Note: every value here is a machine-learned estimate of the named method's result; none was calculated or measured. Some random noise has been added.

ML-estimated HSE06 binding energy (energy released when two neutral defects form a neutral pair) for the nearest-neighbour pair of the Ru interstitial and a single Ge atom replacing Si in silicon: about -0.1 eV.
Here the segregation energy (best interface site versus semiconductor bulk, negative values favour pile-up) for Se at a site normally held by Si where ZrGe meets SiGe(110) (remark: an idealized interface) is given by ML-estimated r2SCAN as -2.2 eV.
Applied to an extra Li atom between lattice sites located at the Ge(001)/Pt boundary (remark: an idealized interface), ML-estimated r2SCAN gives the segregation energy (negative when the best interface site is more stable than a site inside the semiconductor) as about -1.58 eV.
The ML-estimated r2SCAN relaxed adhesion energy (work per area to split the interface, minimized over which surface keeps the impurity) for the Cu(111)/WSi2(001) (molybdenum disilicide structure) interface after the addition of 10.9 atoms of B per square nanometre (remark: not checked against measurements) is 2.09 J/m2.
Checked the ML-estimated r2SCAN dopant segregation energy for a single O interstitial at the junction of NiGe (MnP type) and Si(001) (remark: an idealized interface) and got -0.2 eV.
Note that the ML-estimated HSE06 defect-pair binding energy for Y substituting for Si immediately neighbouring one O atom in an interstitial position in SiGe, ordered as zinc blende (the real alloy is random) (remark: all defects neutral) is about 1.5 eV.
